Within ML-DFT (r2SCAN), Hf$_3$MnCu$_7$Ge$_3$Ir$_6$ [P4] is found to have a R(550 nm) of 51.5 %.
the Lu-Sc-Cu compound LuSc$_2$Cu$_9$ [R-3m] was studied in ML-DFT (r2SCAN), where its R(550 nm) equals 59.0 %.
the La-Sc-Ga compound La$_2$ScGa [P4/mmm] was studied in ML-DFT (r2SCAN), where its R(550 nm) equals 61.9 %.
SrSc$_{18}$In$_{11}$Fe$_3$Ni$_6$ [Immm] was studied in ML-DFT (r2SCAN), where its R(550 nm) equals 49.8 %.
Within ML-DFT (r2SCAN), the La-Y-Ag compound LaYAg$_2$ [Pm] is found to have a R(550 nm) of 54.7 %.
La$_4$Ge$_4$AsIrPd$_2$ [Cm] was studied in ML-DFT (r2SCAN), where its R(550 nm) equals 44.6 %.
MnZnTe [P4/nmm] was studied in ML-DFT (r2SCAN), where its R(550 nm) equals 44.7 %.
Within ML-DFT (r2SCAN), LaZnInGeIr [Cm] is found to have a R(550 nm) of 51.2 %.